Q: What does ML-HSEsol give for LaCd12Zn3NO15 in R3m?
A: The formation enthalpy is -1.21 eV atom⁻¹.

Q: What does ML-DFT (r2SCAN) give for a (010)-oriented orthorhombic SrIr<sub>2</sub>Be<sub>2</sub> surface in No. 70?
A: The WF is 3.75 eV.

Q: What does ML-DD-r²SCANH give for orthorhombic ZnSi<sub>2</sub>O<sub>5</sub> in No. 67?
A: The predicted bandgap is 8.73 eV.

Q: What does ML-r²SCAN+U give for neutral v<sub>Li</sub> in monoclinic Li<sub>2</sub>FeGaO<sub>4</sub> in No. 10 (in the lithium-rich limit)?
A: The E<sub>f</sub> is 4.27 eV.

Q: What does ML-r²SCAN+rVV10 give for Al and Ge on each other's sites in AlGeTe in R-3m (charge: 0)?
A: The close anti-site pair energy is 1.09 eV.

Task: estimate the ML-DFT (r2SCAN) result for tetragonal Ti<sub>2</sub>MoPt in No. 123.
Answer: predicted bandgap 0.00 eV

Task: estimate the ML-DFT (r2SCAN) result for the (116) surface of CuSm2PS2 in I-4m2 (from the bulk band edges) (remark: 4f levels left out).
Answer: VBM depth below vacuum 4.18 eV

Q: What does ML-r²SCAN+rVV10 give for rhombohedral K<sub>2</sub>Zr<sub>3</sub>Te<sub>4</sub> in No. 160?
A: The intraband plasma frequency is 1.23 eV.

Task: estimate the ML-r²SCAN+rVV10 result for Fe(110) on HfO2(001) (tetragonal zirconia structure) (remark: this method failed a lab check).
Answer: reversible work per unit area to separate the interface into two free surfaces 1.79 J/m2

Task: estimate the ML-r²SCAN+rVV10 result for the ZrSiS/1L-Bi<sub>2</sub>Se<sub>3</sub> junction.
Answer: rigid work of separation 0.30 J/m2

Task: estimate the ML-DFT (r2SCAN) result for monoclinic Ba<sub>5</sub>Sr<sub>5</sub>Mg<sub>2</sub> in No. 12.
Answer: formation enthalpy 0.03 eV atom⁻¹

Q: What does ML-DFT (r2SCAN) give for the (10-14) surface of CeC3O8 in R-3m?
A: The surface energy per unit area is 0.32 J/m2.